# Learned estimates of DFT results

stack of two Bi2TeS2 monolayers
functional: ML-r2SCAN+rVV10
remark: this method failed a lab check
work of separation: 0.28 J m⁻²

amorphous Ge21As20Te59
functional: an ML model of a learned potential
dens.: 5.2 g/cm³